Estimated by a model fitted to DFT

crystal; symmetry; system; functional; remark; result
h-BN; P6₃/mmc, No. 194; iron–selenium complex (FeB–SeN); estimated HSE06; shallow levels aren't counted; (0/1-) charge transition level above the VBM 5.33 eV
beta-Ga₂O₃; C2/m, No. 12; iron–titanium complex (FeGa–TiGa); ML-estimated HSE06; shallow levels aren't counted; (2+/1+) charge transition level above the VBM 0.35 eV
sinoite (Si₂N₂O); -; selenium–tellurium complex (SeO–TeN); estimated HSE06; shallow levels aren't counted; (3+/2+) charge transition level above the VBM 0.24 eV
diamond-cubic Ge; Fd-3m, No. 227; indium–magnesium complex (InGe–MgGe); ML-HSE06; shallow levels aren't counted; (1-/2-) charge transition level above the VBM 0.34 eV
alpha-Al₂O₃; R-3c, No. 167; carbon–nitrogen complex (C_O–Nᵢ); estimated HSE06; shallow levels aren't counted; (5+/3+) charge transition level above the VBM 1.05 eV
wurtzite GaN; P6₃mc, No. 186; yttrium–vacancy complex (YGa–VN); ML-HSE06; shallow levels aren't counted; (1+/0) charge transition level above the VBM 2.7 eV
c-Si; -; phosphorus–manganese complex (P_Si–Mnᵢ); estimated HSE06; shallow levels aren't counted; (1+/0) charge transition level above the VBM 0.87 eV
monoclinic HfO₂; -; nitrogen–nitrogen complex (Nᵢ–Nᵢ); estimated HSE06; shallow levels aren't counted; (4-/6-) charge transition level above the VBM 4.27 eV